# Machine-learning estimates (not simulated directly)

When glassy gallium hafnium oxynitride (Hf/(Ga+Hf) = 0.21, N/(N+O) = 0.67) is calculated with ML-r2SCAN with HSE06's shift (remark: a learned potential made the glass; this method failed a lab check), the estimated Tauc band gap is 2.88 eV.